Estimates, from a fitted model

For each compound: ML-estimated volume per atom [Å³/atom]; ML-estimated indentation hardness [GPa]
CeMo0.06As2Ru1.94 (I4/mmm) = 17.88, 4.99
sodium nickel iron oxide Na2Ni2Fe12O21 = 10.77, 8.0
Cl3N14S4 = 16.41, 1.09
Ag8Rb6Se16Ta4Te = 30.1, 1.31
MnH4C6SeY2Cl3 = 15.85, 2.50
Ag0.5Cu0.5Al5S8 = 19.54, 3.90
F12O2P2STe4 = 18.41, 1.81
Li6MnS4 = 16.61, 2.05